Estimates, from a fitted model

# ML-estimated volume per atom [Å³]; ML-estimated thermal conductivity κ [W/m·K]
P$_2$SN$_2$O$_{10}$ (#64) = 14.17, 3.02
Dy$_2$Er$_4$Se$_2$S$_7$ = 23.9, 1.69
HI$_3$ = 34.6, 0.99
Ni$_3$Cr$_2$Si$_3$O$_{12}$ = 9.67, 5.2
CaF$_4$ = 14.49, 2.52
SnS$_{16}$O$_4$ = 24.4, 1.76
Cs$_4$K$_2$TlCo$_2$F$_{13}$ = 18.38, 0.89
NaGaSe$_2$ = 24.2, 1.62
O$_{10}$H$_3$F$_5$N (#2) = 11.82, 1.15
AlCu$_{0.95}$Li$_{0.05}$Te$_2$ = 27.0, 3.98
Bi$_2$Mo$_{0.97}$W$_{0.03}$O$_6$ = 13.75, 2.04
Cs$_4$P$_{23}$ = 27.3, 2.04
DySH = 15.29, 4.39
Ba2GeHoO6 = 14.63, 3.48
Gd3Si2Se8Br = 25.3, 0.80
P63/mcm Nd5Sn3Pt = 27.9, 2.41
InAg$_3$P$_2$Pt$_3$O$_{14}$ = 12.74, 2.16
Na$_2$BiAg = 27.2, 1.01
Cs2Li0.1Na0.9VO4 = 19.52, 0.91
EuAlGeH = 18.89, 4.12
AlCdSbSe = 28.1, 4.32
Rb$_{1.99}$K$_{0.01}$V$_2$CuP$_2$O$_{12}$ = 14.34, 1.84
SrSiIr3 = 16.94, 14.9
Ba$_{0.98}$Tb$_{0.02}$Cr = 34.8, 2.04